Machine-learning estimates, not calculations

Formula & Theory & Remark & Result \\
\hline
I4/mcm TiSb2(110) on Fm-3m Li2O(111) & estimated r2SCAN+rVV10 & this method failed a lab check: work of separation & interface separation energy 0.45 J m-2 \\
B2 HoRh(100) on tetragonal W5Si3(100) & estimated r2SCAN+rVV10 & - & interface separation energy 3.92 J m-2 \\
fergusonite GdNbO4(110) on loellingite FeAs2(001) & estimated r2SCAN+rVV10 & - & interface separation energy 1.16 J m-2 \\
Pm-3m VIr3(111) on P-3m1 SrMg2N2(0001) & estimated r2SCAN+rVV10 & this method failed a lab check: work of separation & interface separation energy 2.15 J m-2 \\
F-43m SiC(111)B on P63/mmc LiO(0001) & estimated r2SCAN+rVV10 & - & interface separation energy 3.53 J m-2 \\
P63/mmc K3As(0001) on P-4m2 Ga2AsP(100) [zincblende (110)] & estimated r2SCAN+rVV10 & - & interface separation energy 0.47 J m-2 \\
cubic FeNi3(111) on orthorhombic IrSi(101) & estimated r2SCAN+rVV10 & - & interface separation energy 4.11 J m-2 \\
cubic Ir(100) on δ-Ni2Si(101) & estimated r2SCAN+rVV10 & - & interface separation energy 4.98 J m-2 \\
C15 YRh2(110) on antifluorite K2S(110) & estimated r2SCAN+rVV10 & this method failed a lab check: work of separation & interface separation energy 1.27 J m-2 \\
Fd-3m La2Hf2O7(110) on Fm-3m NaCl(110) & estimated r2SCAN+rVV10 & - & interface separation energy 0.57 J m-2 \\
C15 YRh2(110) on orthorhombic Hf3AlN(010) & estimated r2SCAN+rVV10 & - & interface separation energy 4.63 J m-2 \\
Rh(001) on a SnO(001) substrate & estimated r2SCAN+rVV10 & this method failed a lab check: a work of adhesion's change between two substrates & work of interfacial separation per unit area 2.38 J m-2 \\
cubic LaNi2(110) on fcc Ni(100) & estimated r2SCAN+rVV10 & - & interface separation energy 3.9 J m-2 \\
Fd-3m Bi2Ru2O7(110) on I4/mcm Nb5Ge3(110) & estimated r2SCAN+rVV10 & - & interface separation energy 4.16 J m-2 \\
Pm-3m ScAl3(110) on R-3m CuFeO2(01-12) & estimated r2SCAN+rVV10 & this method failed a lab check: work of separation & interface separation energy 1.87 J m-2 \\
P4/mmm TiAl(001) on Pm-3m ScPd3(111) & estimated r2SCAN+rVV10 & - & interface separation energy 4.07 J m-2 \\
Imma BaAg2(011) on R-3 ZnTiO3(10-14) & estimated r2SCAN+rVV10 & this method failed a lab check: work of separation & interface separation energy 0.95 J m-2 \\
hexagonal Hf2S(0001) on hcp Os(0001) & estimated r2SCAN+rVV10 & - & interface separation energy 5.45 J m-2 \\
cubic HoTl(110) on cubic ThN(100) & estimated r2SCAN+rVV10 & - & interface separation energy 1.85 J m-2 \\
Fm-3m LaH2(111) on Pm-3n V3Sn(100) & estimated r2SCAN+rVV10 & - & interface separation energy 2.15 J m-2 \\
hcp Tl(10-11) on tetragonal RbN3(001) & estimated r2SCAN+rVV10 & this method failed a lab check: work of separation & interface separation energy 0.38 J m-2 \\
cubic LaB6(111) on TaN(10-11) [P-6m2] & estimated r2SCAN+rVV10 & - & interface separation energy 2.81 J m-2 \\
Td-TaIrTe4(001) on orthorhombic TiSi(001) & estimated r2SCAN+rVV10 & - & interface separation energy 0.85 J m-2 \\
Pm-3m Fe4N(111) on C2/m Lu2Si2O7(010) & estimated r2SCAN+rVV10 & this method failed a lab check: work of separation & interface separation energy 1.45 J m-2 \\